Estimated by a model fitted to DFT

When Si on Ge's site next to Sr on Ge's site in diamond-cubic Ge is calculated with ML-HSE06 (remark: shallow levels aren't counted), the energy of the -1/-2 transition above the valence band top is 0.56 eV.

We ran estimated r2SCAN on the +2 state of W(i) in In2O3 (bixbyite) and found that its migration barrier is 2.13 eV.